Estimated by a model fitted to DFT

Q: What does ML-HSE06 hybrid DFT give for a nearest-neighbor Hf_In–O_Zn pair in monoclinic IGZO (space group P2/m) (an ordered alloy)?
A: The association energy (neutral defects, positive means attraction) is 0.84 eV.

Task: estimate the estimated HSE06 hybrid DFT result for Ta on Al's site next to Ta on Al's site in alpha-Al2O3 (space group R-3c) (remark: shallow levels aren't counted).
Answer: (+4/+3) charge transition level above the VBM 3.56 eV